Approximate values from a learned model for materials that may not exist (not calculations)

Calculations on the ML bismuth telluride/cobalt(10-10) interface with ML-r2SCAN+rVV10 with HSE06 band edges (remark: this method failed a lab check) yield an n-SBH of -0.70 eV.

With ML-r2SCAN meta-GGA, we obtain for orthorhombic Ba6Sr2IrPd4F23 [Cmmm] a formation energy of -3.14 eV/atom.

Calculations on KSr2Nb3O10 [P4/mmm] with ML-r2SCAN meta-GGA yield a formation energy of -3.06 eV/atom.

Calculations on Fd-3m LaRu2(110) on Pm-3m TlBr(110), fit 3 with ML-r2SCAN+rVV10 (remark: this method failed a lab check) yield a work of separation of 1.39 J/m2.

Calculations on monoclinic Hg2BrF [Cm] with ML-r2SCAN meta-GGA yield a clamped-ion permittivity ε∞ computed with the r2SCAN functional of 4.84.

Calculations on a-Al0.44Y0.33Si0.23O1.62 with ML-r2SCAN+rVV10 (remark: a learned potential made the glass) yield a material density of 3.72 g cm⁻³.

With ML-r2SCAN meta-GGA, we obtain for O in Al at 550 K an intergranular segregation free energy of -0.33 eV.

Calculations on the (10-12) facet of trigonal Ti2Zr3N4 [P-3m1] with ML-DFT (PBEsol) yield a work function Φ of 2.97 eV.

With ML-r2SCAN meta-GGA, we obtain for one gallium and one potassium atom with their lattice sites swapped in orthorhombic potassium metagallate [Pna21] (charge: 0) an energy cost of swapping two nearby atoms of 4.25 eV.

Calculations on the (210) facet of orthorhombic BaSrSi4 [Pnma] (from the bulk band edges) with ML-HSE06 hybrid DFT yield an IP of 3.99 eV.

Calculations on the (010) facet of monoclinic C15H20O2 [Cc] with ML-r2SCAN meta-GGA yield an IP of 5.07 eV.

With ML-r2SCAN meta-GGA, we obtain for tetragonal Mg6PdBi2 [I4mm] a bulk modulus B0 of 45.5 GPa.